Estimates from a network trained on simulations for materials that may not exist.

ML-r2SCAN+rVV10 run on amorphous silicon hafnium oxide (Hf/(Si+Hf) = 0.32) (remark: a learned potential made the glass) finished: ρ = 4.2 g/cm^3
an ML model of a dielectric-dependent hybrid+SOC run on β-Al0.25In0.5Ga1.25O3/β-Al1.25Ga0.75O3 on β-Al0.5Ga1.5O3(001) (remark: this method failed a lab check) finished: valence band lineup (β-Al0.25In0.5Ga1.25O3 measured from β-Al1.25Ga0.75O3) = 0.5 eV
ML-r2SCAN+U+rVV10 run on ordered Na0.4Li0.6GaTe2(120) slab (Pna21) finished: valence band maximum below the vacuum level = 5.3 eV
ML-r2SCAN meta-GGA run on Mg2ZnCd9O12(301) slab (I-42d) finished: valence band maximum below the vacuum level = 5.6 eV